TiSiO4 (I41/a, tetragonal), H interstitial
functional: an ML model of the study of a defect (r2SCAN, against HSE06's band edges)
remark: further charges may be stable
mid-gap defect formation energy in the most favourable chemical-potential limit: 0.47 eV

Ag3PTe3S (Cm, monoclinic), native Ag interstitial, at the allowed chemical potentials that minimize its formation energy
functional: ML-r2SCAN with HSE06 band edges
remark: further charges may be stable
formation energy ΔEf with the Fermi level at the center of the bandgap: 0.64 eV

LuBiO3 (Pnma, orthorhombic), Lu-site Hf, at the allowed chemical potentials that minimize its formation energy
functional: ML-r2SCAN with HSE06 band edges
remark: further charges may be stable
formation energy ΔEf with the Fermi level at the center of the bandgap: 0.46 eV

Cu8Ge3P18 (I41/a, tetragonal), P monovacancy, at the allowed chemical potentials that minimize its formation energy
functional: ML-r2SCAN with HSE06 band edges
remark: further charges may be stable
formation energy ΔEf with the Fermi level at the center of the bandgap: 1.68 eV